## amorphous Si62Sr28K10 oxide
ML-r2SCAN+rVV10 results
remark: a learned potential made the glass
formation energy: -3.07 eV/atom